Crystal & Symmetry & System & Theory & Remark & Result \\
\hline
Pd₆BiSb₂ & No. 189 & (112̄1) face & ML-DFT-r2SCAN & - & ΔE_ads(NH₃) at the r²SCAN level -0.73 eV \\
Mo₃Ge/4H-SiC(0001̄) stack & - & - & ML-r2SCAN with HSE06 band edges & this method failed a lab check & E_c − E_F at the interface 1.45 eV \\
Ba₄MnF₁₀ & No. 166 & - & ML-r2SCAN+U & without LO-TO splitting & ω_max(Γ) 365 cm⁻¹ \\
LaMn₃SnS₄ & No. 13 & (100) face & ML-r2SCAN+rVV10 & - & surface energy per unit area 0.53 J/m2 \\
interface of β-AlGaO₃ with β-AlIn₀.₅Ga₀.₅O₃, (010) orientation, at the in-plane lattice constant of β-Al₀.₂₅Ga₁.₇₅O₃ & - & - & an ML model of a dielectric-dependent hybrid+SOC & this method failed a lab check & valence band offset (β-AlGaO₃ relative to β-AlIn₀.₅Ga₀.₅O₃) 0.02 eV \\
Hf5Sn3 on H-terminated diamond(110) & - & - & ML-r2SCAN with HSE06 band edges & this method failed a lab check & E_c − E_F at the interface 4.91 eV \\
Zn3TeS2 & Cc & P on S's site, in the growth that favours it most & ML-r2SCAN with HSE06 band edges & further charges may be stable & formation energy ΔE_f with the Fermi level at the center of the bandgap 0.17 eV \\
LuSbO₃ & No. 185 & neutral vacant Lu site, at the Lu-rich extreme & ML-DFT-r2SCAN & - & formation energy E_f 12.24 eV \\